{"formula": "76.5SiO2·17.3Y2O3·6.2Ta2O5 glass", "xc": "ML-r²SCAN", "remark": "a learned potential made the glass", "estimated gap with tail states [eV]": 4.29}
{"formula": "amorphous Si50Al37Th13 oxide", "xc": "ML-r²SCAN", "remark": "a learned potential made the glass", "estimated gap with tail states [eV]": 4.38}
{"formula": "amorphous Si74Ta21Sc5 oxynitride with 24% N", "xc": "ML-HSE", "remark": "a learned potential made the glass", "estimated gap with tail states [eV]": 3.64}
{"formula": "Al0.4Si0.31Ta0.29O1.343N0.401 glass", "xc": "ML-HSE", "remark": "a learned potential made the glass", "estimated gap with tail states [eV]": 3.76}
{"formula": "amorphous Ga19Sb7Te74", "xc": "ML-HSE", "remark": "a learned potential made the glass", "estimated gap without tail states [eV]": 1.26}
{"formula": "Si24Se57S19 glass", "xc": "ML-r2SCAN+D3", "remark": "a learned potential made the glass", "estimated gap without tail states [eV]": 2.35}
{"formula": "amorphous Si81Y19 oxynitride with 9% N", "xc": "ML-HSE", "remark": "a learned potential made the glass", "estimated gap with tail states [eV]": 5.10}
{"formula": "amorphous Ti52Te41Ta7 oxide", "xc": "ML-r²SCAN", "remark": "a learned potential made the glass", "estimated gap with tail states [eV]": 2.51}